Predictions of a model fitted to DFT (not first-principles results)

ML-r2SCAN gives triclinic Ta<sub>3</sub>Fe<sub>2</sub>Ag<sub>3</sub>Se<sub>7</sub>O<sub>22</sub> in P-1 a static dielectric constant of 12.9.
ML-r2SCAN predicts that tetragonal Al<sub>31</sub>RhO<sub>32</sub>Se<sub>16</sub> in P4mm has a formation energy of -2.52 eV/atom.
ML-r2SCAN predicts that tetragonal LaNiSbO in P4/nmm has a formation energy of -1.90 eV/atom.
ML-r2SCAN+rVV10 predicts that cubic Ba<sub>2</sub>MgWO<sub>6</sub> (110) grown on cubic Ge (111) (remark: this method failed a lab check) has a work of separation of 1.05 J/m².
ML-r2SCAN+rVV10 with HSE06 band edges predicts that substitutional selenium on the arsenic site in orthorhombic La<sub>3</sub>As<sub>4</sub> in Fdd2 (remark: further charges may be stable) has a transition level above valence band (+1/0) of 0.59 eV.
ML-r2SCAN gives KNaSr4Al2Ga2O12 in C2/m (at 300 K) an isotopically pure lattice thermal conductivity of 1.94 W/(m K).
ML-DD-RSH-CAM gives the oxygen vacancy in rhombohedral CdCO<sub>3</sub> in R-3c (remark: further charges may be stable) a transition level above valence band (0/-1) of 6.35 eV.
ML-r2SCAN gives a dilute As solute in Co in I-43m a heat of solution from its element of -0.07 eV.
ML-r2SCAN predicts that amorphous SiO2/HfO2 with an oxide layer of 50% Ho and 50% Mg, at 10.9×10¹⁴ cations/cm² (remark: a learned potential made the glass; this method failed a lab check; the HfO2 is largely crystalline) has a threshold shift of -0.343 V.
ML-r2SCAN+rVV10 gives melt-quenched amorphous Zr<sub>22.9</sub>Ti<sub>6.2</sub>Al<sub>5.1</sub>O<sub>65.8</sub> (remark: a learned potential made the glass) a formation energy of -3.54 eV/atom.
ML-r2SCAN with hybrid band edges gives a GaN channel with an amorphous Ga<sub>0.6</sub>Si<sub>0.4</sub>O<sub>1.46</sub>As<sub>0.16</sub> dielectric (remark: a learned potential made the glass; this method failed a lab check) an electron barrier of 1.67 eV.
ML-r2SCAN gives monoclinic In<sub>3</sub>SiSe in P2<sub>1</sub>/m an estimated band gap of 0.00 eV.
ML-r2SCAN+rVV10 gives Sc3Pt2 in R-3 an estimated band gap of 0.00 eV.
ML-r2SCAN+rVV10 predicts that amorphous Mg32Sn30Hf24Se14 oxide (remark: a learned potential made the glass) has a Young's modulus of 120 GPa.
ML-r2SCAN gives monoclinic Gd<sub>12</sub>Ta<sub>3</sub>SbO<sub>28</sub> in C2/m a shear modulus of 77 GPa.
ML-r2SCAN with HSE06 band edges predicts that the copper vacancy in hexagonal Dy<sub>3</sub>CuSiHgSe<sub>8</sub> in P6<sub>3</sub>mc (in the growth that favours it most) (remark: further charges may be stable) has a formation energy with Fermi level in mid gap of 0.31 eV.
ML-r2SCAN+rVV10 gives monoclinic RbHgI<sub>3</sub> in C2/m a formation energy of -0.89 eV/atom.
ML-r2SCAN with HSE06 band edges predicts that substitutional titanium on the magnesium site in tetragonal MgAl<sub>2</sub>SiN<sub>4</sub> in I-42m (in the growth that favours it most) (remark: further charges may be stable) has a formation energy with Fermi level in mid gap of 0.03 eV.
ML-r2SCAN+U gives La2MgFeCo2PbO11 in P21/c a hole mass of 1.91 m_e.
ML-r2SCAN and r2SCAN+rVV10 predicts that trigonal Cd<sub>2</sub>AsI in P321 has an electronic permittivity of 7.66.
ML-r2SCAN gives a dilute Cu dopant in face-centered cubic Pt a heat of solution from its element of -0.45 eV.
ML-r2SCAN predicts that the (310) surface of orthorhombic CuScSnS<sub>3</sub> in Cmc2<sub>1</sub> (from the bulk band edges) has an ionization energy of 5.07 eV.
ML-r2SCAN+U predicts that monoclinic Ca<sub>2</sub>Hf<sub>2</sub>O<sub>7</sub> in C2/m has a mean electron effective mass of 1.74 m_e.
ML-r2SCAN+U gives monoclinic La<sub>2</sub>ZnZrO<sub>6</sub> in P2<sub>1</sub>/c a bulk modulus of 154 GPa.